Approximate values from a learned model for known or invented materials.

At the ML-r2SCAN+rVV10 level, a-Ge24In16Te42S18 (remark: a learned potential made the glass) shows a formation energy per atom (E_form) of -0.18 eV per atom.
At the ML-r2SCAN+rVV10 level, a-Ta11Bi8Sn66Te15 (remark: a learned potential made the glass) shows a formation energy per atom (E_form) of 0.11 eV per atom.
At the ML-r2SCAN+rVV10 level, a-Si0.59Y0.34Zr0.07O0.166N1.109 (remark: a learned potential made the glass) shows a formation energy per atom (E_form) of -1.65 eV per atom.
According to ML-r2SCAN+rVV10, amorphous 37MgO–34ZrO2–20SnO2–9ZnO (mol%) (remark: a learned potential made the glass) has a formation energy per atom (E_form) of -2.85 eV per atom.
At the ML-r2SCAN+rVV10 level, a-Si0.75B0.25O0.479N0.93 (remark: a learned potential made the glass) shows a formation energy per atom (E_form) of -1.55 eV per atom.
According to ML-r2SCAN+rVV10, amorphous 77.3SiO2–22.7Na2O (mol%) (remark: a learned potential made the glass) has a formation energy per atom (E_form) of -2.78 eV per atom.
At the ML-r2SCAN+rVV10 level, amorphous 82.7Al2O3–9.6P2O5–7.7SiO2 (mol%) (remark: a learned potential made the glass) shows a formation energy per atom (E_form) of -3.11 eV per atom.
At the ML-r2SCAN+rVV10 level, amorphous 63.9Al2O3–21.3SiO2–14.8TiO2 (mol%) (remark: a learned potential made the glass) shows a formation energy per atom (E_form) of -3.19 eV per atom.